formula; space group; functional; m_h [m_e]
monoclinic K6FeSb5S12; C2; ML-r2SCAN+rVV10; 4.3
orthorhombic CuP2H8C12I2O4; Fmmm; ML-r2SCAN+rVV10; 3.9
monoclinic CuGa3O6; P21/m; ML-DFT-r2SCAN; 4.6
tetragonal HfMnSe3; I41cd; ML-r2SCAN+rVV10; 0.76